Estimated by a model fitted to DFT

ZrC(100) on HfSi₂(001) by ML-estimated r2SCAN+rVV10 => work of separation 2.29 J/m²
Mg-terminated KMgF₃(001) (cubic perovskite type)–Cd(0001) interface by ML-estimated r2SCAN+rVV10 (remark: this method failed a lab check: a work of adhesion's change between two substrates) => work of separation 0.3 J/m²